Machine-learning estimates, not calculations

P4/nmm BiOI(001) on Cmme Pb2OClF(010) / estimated r²SCAN+rVV10 / work of separation 0.23 J/m²
film of TiSi2 (111) (Fddd) on monoclinic ZrSe3 (101) / estimated r²SCAN+rVV10 (remark: this method failed a lab check: work of separation) / work of separation 0.86 J/m²
film of hexagonal Co (0001) on A-Nd2O3 (0001) / estimated r²SCAN+rVV10 (remark: this method failed a lab check: work of separation) / work of separation 1.37 J/m²
film of orthorhombic Ir3Si4 (100) on tetragonal Ta2B (101) / estimated r²SCAN+rVV10 / work of separation 4.92 J/m²
film of 1T-PtTe2 (0001) on fcc Cu (111) / estimated r²SCAN+rVV10 / work of separation 1.44 J/m²
CoAl(110) on RuB2(210) (ruthenium diboride structure) / estimated r²SCAN+rVV10 (remark: this method has passed no lab check, and failed one on pairs that react) / work of separation 3.7 J/m²
Fm-3m CoSi2(111) on Cmcm NiB(111) / estimated r²SCAN+rVV10 / work of separation 2.88 J/m²
film of orthorhombic CrB (010) on rhombohedral KErTe2 (0001) / estimated r²SCAN+rVV10 (remark: this method failed a lab check: work of separation) / work of separation 0.48 J/m²
film of hexagonal BaAg5 (11-21) on tetragonal HfSiS (001) / estimated r²SCAN+rVV10 / work of separation 0.77 J/m²
film of hexagonal MoS2 (0001) on orthorhombic CoAsS (120) / estimated r²SCAN+rVV10 / work of separation 0.34 J/m²
film of TiSi2 (010) (Fddd) on cubic LuPd (100) / estimated r²SCAN+rVV10 / work of separation 2.95 J/m²
CuZn (110) bonded to Al-terminated 211 MAX-type Ti2AlC (0001) / estimated r²SCAN+rVV10 (remark: this method has passed no lab check, and failed one on pairs that react) / work of separation 2.7 J/m²
film of rhombohedral KBrO3 (11-20) on cubic Ge (100) / estimated r²SCAN+rVV10 / work of separation 0.93 J/m²
film of hexagonal Co (0001) on orthorhombic Cu3Sn (001) / estimated r²SCAN+rVV10 / work of separation 2.94 J/m²
film of tetragonal Sn (101) on CsCl-type TiRe (100) / estimated r²SCAN+rVV10 / work of separation 3.97 J/m²
film of tetragonal Mo2B (101) on trigonal La2O3 (01-11) / estimated r²SCAN+rVV10 (remark: this method failed a lab check: work of separation) / work of separation 1.87 J/m²
film of tetragonal Ta4N5 (001) on hexagonal VP (10-10) / estimated r²SCAN+rVV10 / work of separation 1.42 J/m²
film of tetragonal Ti4O5 (100) on tetragonal NbP (101) / estimated r²SCAN+rVV10 / work of separation 2.58 J/m²
P-3m1 HfS2(0001) on R-3 BiI3(0001) / estimated r²SCAN+rVV10 / work of separation 0.19 J/m²
film of B1 CdO (100) on hexagonal CdS (11-20) / estimated r²SCAN+rVV10 / work of separation 0.54 J/m²
Ce (001) bonded to Al-terminated 211 MAX-type Ta2AlC (0001) / estimated r²SCAN+rVV10 (remark: this method has passed no lab check, and failed one on pairs that react) / work of separation 2.73 J/m²
film of tetragonal Mn2Au (001) on HfO2 (001) (Pbca) / estimated r²SCAN+rVV10 (remark: this method failed a lab check: work of separation) / work of separation 1.7 J/m²
film of L12 PaIr3 (110) on β-Mn-type Mo3Al2C (110) / estimated r²SCAN+rVV10 / work of separation 5.31 J/m²
film of tetragonal Ni3P (100) on cubic NaBr (110) / estimated r²SCAN+rVV10 (remark: this method failed a lab check: work of separation) / work of separation 0.64 J/m²